{"formula": "Ba2InRhO5", "sg": "Cmc21", "xc": "ML-r²SCAN", "electron band mass [m_e]": 0.9}
{"formula": "CdInO(BO3)", "sg": "Pnma", "xc": "ML-r²SCAN", "electron band mass [m_e]": 0.3}
{"formula": "Cr(IO3)2", "sg": "P21", "xc": "ML-r²SCAN", "electron band mass [m_e]": 3}
{"formula": "Sn3O2F2", "sg": "Cmc21", "xc": "ML-r²SCAN", "electron band mass [m_e]": 0.7}
{"formula": "NaSrIBr2", "sg": "P21/m", "xc": "ML-r2SCAN+rVV10", "electron band mass [m_e]": 0.4}
{"formula": "NiVO(PO4)2", "sg": "Pnma", "xc": "ML-r2SCAN+U", "electron band mass [m_e]": 5}
{"formula": "Ba2CoRuO6", "sg": "C2/m", "xc": "ML-r2SCAN+U", "electron band mass [m_e]": 9}
{"formula": "LiPaCS", "sg": "R-3m", "xc": "ML-r²SCAN", "electron band mass [m_e]": 1.4}